Estimated by a model fitted to DFT

## zinc blende GaAs, Te(As)–Fe(i) center
ML-HSE06 results
association energy for Fermi energy at the conduction band edge (> 0 is attractive): 0.05 eV

## wurtzite ZnO [P6_3mc], Al(Zn)–S(O) center
ML-HSE06 results
association energy for neutral defects (> 0 is attractive): -0.33 eV

## beta-Si3N4, P(Si)–Sn(Si) center
surrogate HSE06 results
association energy for Fermi energy at the valence band edge (> 0 is attractive): 0.14 eV

## trigonal GeO2 [P3_121], P(i) migration, α-quartz, +1 charge state
estimated r²SCAN results
migration barrier: 1.36 eV

## cubic Sc2O3, C(i)–Sc(i) center
estimated HSE06 results
remark: shallow levels aren't counted
triple donor level (2+/3+) below E_c: 2.87 eV

## monoclinic HfO2 [P21/c], interstitial H next to interstitial Mn
surrogate HSE06 results
remark: shallow levels aren't counted
triple donor level (2+/3+) above E_v: 2.42 eV

## zinc(II) selenide (ZnSe), F dopant on a Se site paired with a K dopant on a Zn site
ML-estimated HSE06 results
association energy for (F(Se)–K(Zn))⁰ formed from F(Se)⁺ + K(Zn)⁻ (> 0 is attractive): 1.45 eV

## A-La2O3, Zr(La)–Fe(i) center
ML-HSE06 results
association energy for neutral defects (> 0 is attractive): 0.57 eV

## alpha-quartz SiO2 [P3221], Hf on Si's site next to interstitial vanadium (V, which isn't a vacancy)
ML-HSE06 results
association energy for (Hf(Si)–vanadium(i))⁻ formed from Hf(Si)⁰ + vanadium(i)⁻ (> 0 is attractive): 1.02 eV

## monoclinic Ga2O3 [C2/m], As(i) migration, β-phase, -1 charge state
surrogate HSE06 results
migration barrier: 0.47 eV

## monoclinic ordered Hf0.5Zr0.5O2 [Pc], As(Zr)–Y(Zr) center, compositionally ordered alloy
estimated HSE06 results
remark: shallow levels aren't counted
transition level (2-/0) above E_v: 3.61 eV

## monoclinic Al2O3 [C2/m], Ru(i) migration, θ-phase, +2 charge state
estimated r²SCAN results
migration barrier: 1.13 eV

## h-BN [P63/mmc], C on B's site next to Zn on B's site
ML-predicted HSE06 results
remark: shallow levels aren't counted
donor level (0/+) above E_v: 0.61 eV

## rutile SnO2, Mn(Sn)–Cr(i) center
estimated HSE06 results
association energy for (Mn(Sn)–Cr(i))⁺ formed from Mn(Sn)⁰ + Cr(i)⁺ (> 0 is attractive): 1.61 eV

## wurtzite GaN [P6_3mc], Sn(Ga)–W(Ga) center
surrogate HSE06 results
association energy for Fermi energy at mid-gap (> 0 is attractive): -0.65 eV

## zinc blende GaP, Cu(i)–Cu(i) center
estimated HSE06 results
association energy for (Cu(i)–Cu(i))⁰ formed from Cu(i)⁻ + Cu(i)⁺ (> 0 is attractive): 1.04 eV